triclinic La₈CrB₇O₂₄ [P1̄, no. 2] / ML-HSE06 / estimated band gap: 5.1 eV
trigonal Al₃₅Si₂P₃₅ [P3m1, no. 156] / ML-HSE06 / estimated band gap: 1.2 eV
Hg3Cl2 [Fdd2] / ML-HSE06+D3 / estimated band gap: 2.0 eV
monoclinic Ca₂PbCdCl₈ [P2/m, no. 10] / ML-HSE06 / estimated band gap: 4.8 eV
triclinic C₁₈H₂₄CdCl₁₀O₆ [P1̄, no. 2] / ML-HSE06 / estimated band gap: 5.0 eV
monoclinic Cs₄TlAuO₄F₈ [C2/c, no. 15] / ML-HSE06 / estimated band gap: 3.3 eV
Na14Cd3Sb4O20 [I4/mmm] / ML-HSE06 / estimated band gap: 2.6 eV
trigonal Ga₃AlSe₄ [P3m1, no. 156] / ML-QSGW / estimated band gap: 2.6 eV
monoclinic K₂ScInSe₄ [P2/m, no. 10] / ML-DD-RSH-CAM with spin-orbit coupling / estimated band gap: 2.1 eV
triclinic SrV(PO₄)₂ [P1̄, no. 2] / ML-HSE06 / estimated band gap: 2.9 eV
Zr3Ga4Se3S7 [Cm] / ML-HSE06 / estimated band gap: 1.0 eV
Ba4Sr2Eu6O15 [Pbam] / ML-HSE06 / estimated band gap: 2.9 eV
monoclinic Li₄MoO₅ [C2/c, no. 15] / ML-HSE06 / estimated band gap: 4.1 eV
triclinic Sc₃O₂F₆ [P1̄, no. 2] / ML-HSE06 / estimated band gap: 5.1 eV
rhombohedral LiTiVO₄ [R3̄m, no. 166] / ML-HSE06 / estimated band gap: 2.3 eV
TlIn4AuGe4F30 [P-1] / ML-HSE06 / estimated band gap: 3.3 eV
cubic Cs₂BeMoO₄ [F4̄3m, no. 216] / ML-HSE06 / estimated band gap: 2.3 eV
monoclinic C₆H₅RbN₂O₂S [P2₁/c, no. 14] / ML-HSE06 / estimated band gap: 4.0 eV
monoclinic Rb₃Ga₂RhO₆ [C2/m, no. 12] / ML-HSE06 / estimated band gap: 3.9 eV
monoclinic Zn₂Sb₃I [C2/c, no. 15] / ML-DD-RSH-CAM with spin-orbit coupling / estimated band gap: 1.5 eV
orthorhombic Cu₇Zn₃O₁₀ [Cmmm, no. 65] / ML-HSE06 / estimated band gap: 2.5 eV
orthorhombic SiGeH₄Br [Pbca, no. 61] / ML-HSEsol / estimated band gap: 4.4 eV
orthorhombic Ce₃Ta₂Ge₆Pd₆ [Pnma, no. 62] / ML-HSE06 / estimated band gap: 0.0 eV
HgGa2Br2Cl6 [P1] / ML-HSE06 / estimated band gap: 3.9 eV